Calculated results with some random noise added

Calculations on a complex of Si replacing Hf and C replacing O (Si(Hf)–C(O)) in m-hafnia with approximate HSE06 hybrid DFT yield a (3+/4+) thermodynamic transition level above the valence band edge of 2.41 eV.

With approximate HSE06 hybrid DFT, we obtain for a complex of Zr replacing Al and Zr replacing Al (Zr(Al)–Zr(Al)) in sapphire (aluminum oxide) a binding energy of the complex for (Zr(Al)–Zr(Al))^2- formed from Zr(Al)^1- + Zr(Al)^1- (positive = bound) of 2.16 eV.

Calculations on migration of the Ti(Ge)–Vac(Ge) pair in GeO2 (germania) in P42/mnm, #136 (rutile, q=-4) with approximate r2SCAN meta-GGA yield a barrier to migration in the [0 0 1] direction of 3.84 eV.

Calculations on Br migration by the interstitial mechanism in GaN in P63mc (wurtzite, charge -1) with approximate HSE06 hybrid DFT yield a three-dimensional migration energy of 1.2 eV.

Calculations on a complex of the Fe interstitial and a Zn substitutional (Fe(i)–Zn(Si)) in diamond cubic silicon with approximate HSE06 hybrid DFT yield a binding energy of the complex for n-type limit, EF = Ec (positive = bound) of 0.89 eV.

Calculations on a complex of an O self-interstitial and Si replacing Hf (O(i)–Si(Hf)) in ordered Hf0.5Zr0.5O2 in Pc, #7 (ordered alloy) with approximate HSE06 hybrid DFT yield a binding energy of the complex for (Si(Hf)–O(i))^2- formed from Si(Hf)^0 + O(i)^2- (positive = bound) of 0.96 eV.